{"formula": "Y2Ir3Ge5", "sg": "Ibam", "case": "(121) surface", "xc": "an ML model of the study of adsorption in HSE06 (starting from r²SCAN's structures)", "E_ads of CH3 (HSE06) [eV]": 0.40}
{"formula": "trigonal AgGaAsS (0001)", "sg": "P-3m1, trigonal", "xc": "an ML model of the study of adsorption in HSE06+D4 (starting from r²SCAN+rVV10's structures)", "ΔE_ads(COOH) at the HSE06-D4 level [eV]": -0.06}